C10H10PbS11 (space group #2) was studied in ML-r²SCAN+rVV10, where its energy offset between the first and second valence bands equals 0.037 eV. the zirconium vanadium carbide Zr2V2C3 (space group #6) was studied in ML-DFT-PBEsol, where its density ρ equals 6.30 g/cm3. Within ML-r²SCAN+U+rVV10, ytterbium(III) bromide (space group #148) is found to have a widest gap in the phonon density of states of 28 cm⁻¹. Within ML-DFT-r2SCAN, strontium magnesium tungstate (space group #87) is found to have an ab-plane hole mass of 2.55 m0. Within ML-r²SCAN+rVV10 and r²SCAN, Al3In7Sb9As (space group Pnma) is found to have an electron polaron binding energy of 4 meV. the rubidium aluminum thallium fluoride RbAl2TlF8 (space group #11) was studied in ML-r²SCAN + SOC, where its r2SCAN-calculated gap including spin-orbit effects equals 5.35 eV. Within ML-r²SCAN shifted to the HSE06 gap, ordered Hg0.5Zn0.5S (space group #122) is found to have an ideal solar cell efficiency η (thickness L = 0.5 μm, direct absorption) of 27.2 %. Within ML-DFT-r2SCAN, intermetallic Y3CuIn2 (space group #65) is found to have a largest intraband plasma frequency of 3.39 eV. Within ML-DFT-r2SCAN, GaZrSe (space group P4/nmm) is found to have a N(E_F) of 0.419 per eV per atom. Sc5Ti7Si5C8N5 (space group P2) was studied in ML-DFT-r2SCAN, where its vibrational contribution to the free energy at 100 K equals 76.4 meV per atom. Within ML-DFT-r2SCAN, AlCd6Ga3SiAg5 (space group #6) is found to have a real part of the relative permittivity at 633 nm of -22.1. Neutral Vac_Mo in intermetallic NbV5Mo2 (space group #139) (molybdenum-rich environment) was studied in ML-DFT-r2SCAN, where its total magnetic moment change ΔM equals 0.00 μB.